At the ML-HSE level, Rb3Sr2USe6 (C2/m, #12) shows an estimated VBM–CBM gap of 2.4 eV.
At the ML-HSE level, Cs3LaTi2O7 (P6_3/mmc, #194) shows an estimated VBM–CBM gap of 4.9 eV.
According to ML-HSE, Y2O2Te (Pnma, #62) has an estimated VBM–CBM gap of 2.1 eV.
According to ML-HSE, RbBiNb4O12 (R3, #146) has an estimated VBM–CBM gap of 4.2 eV.
At the ML-HSE level, Si2C3H6 (R-3c, #167) shows an estimated VBM–CBM gap of 4.5 eV.
At the ML-HSE level, Al3CrTe6 (Cm) shows an estimated VBM–CBM gap of 0.7 eV.
At the ML-HSE level, MnTe3O9 (P6_3mc, #186) shows an estimated VBM–CBM gap of 3.0 eV.
According to ML-HSE, ScWZn2SiAs (Pmn2_1, #31) has an estimated VBM–CBM gap of 0.0 eV.
According to ML-HSE, KTlS3 (Cm, #8) has an estimated VBM–CBM gap of 1.9 eV.
At the ML-DD-r2SCANH with spin-orbit coupling level, HgCd3In8Se16 (P-4m2, #115) shows an estimated VBM–CBM gap of 1.1 eV.
According to ML-HSE, Mo2Ir3B5 (Imm2, #44) has an estimated VBM–CBM gap of 0.0 eV.
According to ML-HSE, CsK2NaTe2 (P4/nmm, #129) has an estimated VBM–CBM gap of 2.9 eV.
At the ML-HSE level, Rb2UZrO6 (Fm-3m, #225) shows an estimated VBM–CBM gap of 3.8 eV.
At the ML-HSE level, ScSb5O12 (Cm, #8) shows an estimated VBM–CBM gap of 3.9 eV.
At the ML-HSE level, BaAl2Se2S2 (Cccm, #66) shows an estimated VBM–CBM gap of 4.2 eV.
At the ML-HSE level, K2LiGeBr5 (Cmc21) shows an estimated VBM–CBM gap of 3.4 eV.
According to ML-HSE, PbYb2S4 (Pnma, #62) has an estimated VBM–CBM gap of 1.5 eV.
According to ML-GW (G0W0 from r2SCAN), AlCO2 (P2_1/c, #14) has an estimated VBM–CBM gap of 5.2 eV.
According to ML-HSE, C40H26Br2 (C2) has an estimated VBM–CBM gap of 3.3 eV.
According to ML-HSE, TbGa3Se6 (P21/m) (remark: 4f levels left out) has an estimated VBM–CBM gap of 1.1 eV.
At the ML-HSE level, Li13ZnScZr6N14 (P3, #143) shows an estimated VBM–CBM gap of 3.0 eV.
At the ML-DD-RSH-CAM with spin-orbit coupling level, α-Zr(SO4)2 shows an estimated VBM–CBM gap of 7.7 eV.
According to ML-GW (G0W0 from HSE06), LaYO3 (P2_1/m, #11) has an estimated VBM–CBM gap of 5.7 eV.
According to ML-GW (G0W0 from HSE06), K9MnAl4O10(OH)4F4 (C222, #21) has an estimated VBM–CBM gap of 4.7 eV.
According to ML-HSE, Li2BaPH (Cmcm) has an estimated VBM–CBM gap of 1.8 eV.
According to ML-HSE, Ag2In2TiS4 (P42/mcm) has an estimated VBM–CBM gap of 1.5 eV.
At the ML-HSE level, Cd3PtP (I41/acd) shows an estimated VBM–CBM gap of 0.0 eV.
According to ML-HSE06+D3, Na3Au5S4 (Ccc2, #37) has an estimated VBM–CBM gap of 2.7 eV.
According to ML-HSE, Ca14LaAl21Ir3 (Imm2, #44) has an estimated VBM–CBM gap of 0.0 eV.
According to ML-HSE, NaLiBr2F12 (Pnna, #52) has an estimated VBM–CBM gap of 5.6 eV.
According to ML-HSE06+D3, RbW2Se4F5 (P2/c, #13) has an estimated VBM–CBM gap of 2.0 eV.
According to ML-HSE, Ag5PbAl3F18 (P321, #150) has an estimated VBM–CBM gap of 2.6 eV.